Task: estimate the ML-r2SCAN+rVV10 with HSE06 band edges result for Pnnm NiSb2(010) on Fd-3m Mg2GeO4(110) (remark: this method failed a lab check).
Answer: n-SBH 1.7 eV

Task: estimate the ML-DD-r2SCANH with spin-orbit coupling result for MgMn2SnO6 (space group R3).
Answer: predicted energy band gap 1.8 eV

Task: estimate the ML-r2SCAN with HSE06 band edges result for the B_{Si} defect in BeSiAsP (space group I212121) (at the allowed chemical potentials that minimize its formation energy) (remark: further charges may be stable).
Answer: formation energy ΔE_f with the Fermi level at the center of the bandgap 0.9 eV

Q: What does ML-r2SCAN+U+rVV10 give for MgSnVF6 (space group P1)?
A: The average electron effective mass is 1.0 mₑ.

Q: What does ML-r2SCAN+rVV10 give for amorphous B35H39Al22C4 at 1.741 g/cm³ (remark: a learned potential made the glass)?
A: The Young's modulus (Y) is 86 GPa.

Task: estimate the ML-DFT-r2SCAN result for Ta3Ti2Sn3W (space group P3m1).
Answer: predicted energy band gap 0.0 eV

Q: What does ML-DD-RSH-CAM give for the As_{Se} defect in Li3AsSe4 (space group I-42m) (remark: further charges may be stable)?
A: The transition level ε(0/-) measured from the VBM is 2.1 eV.

Task: estimate the ML-DFT-r2SCAN result for V3Fe2O12 (space group Pbcn).
Answer: formation enthalpy -2.0 eV per atom